Surrogate-model predictions

SiC, Co interstitial, q = +3, 3C by estimated r2SCAN -> long-range migration barrier 3.46 eV